Estimated by a model fitted to DFT

Q: What does ML-r²SCAN+rVV10 give for I41md NbAs(001) on P2/c GdTaO4(11-1) (remark: this method failed a lab check: work of separation)?
A: The work of separation (WoS) is 2.25 J m-2.

Q: What does ML-r²SCAN+rVV10 give for NdMg2 (111) (Fd-3m)/W (111) (Pm-3n)?
A: The work of separation (WoS) is 3.58 J m-2.

Task: estimate the ML-r²SCAN+rVV10 result for the Ca-ended CaSnO3 (010) (orthorhombic perovskite type)/Ni (001) interface (remark: this method failed a lab check: a work of adhesion's change between two substrates).
Answer: interfacial cleavage energy 1.37 J m-2

Task: estimate the ML-r²SCAN+rVV10 result for Pm-3m VTc(111) on P-3m1 CaCd2Sb2(10-11) (remark: this method failed a lab check: work of separation).
Answer: work of separation (WoS) 2.27 J m-2

Task: estimate the ML-r²SCAN+rVV10 result for Fm-3m YH2(111) on Pm-3m Sr3SnO(100).
Answer: work of separation (WoS) 1.04 J m-2

Task: estimate the ML-r²SCAN+rVV10 result for Cr5B3 (101) (I4/mcm)/ScSe (100) (Fm-3m).
Answer: work of separation (WoS) 2.53 J m-2

Q: What does ML-r²SCAN+rVV10 give for YAg (110) (Pm-3m)/Ni3P (110) (I-4)?
A: The work of separation (WoS) is 2.88 J m-2.

Q: What does ML-r²SCAN+rVV10 give for LaBr3 (10-10) (P63/m)/Li2PdO2 (011) (Immm)?
A: The work of separation (WoS) is 0.26 J m-2.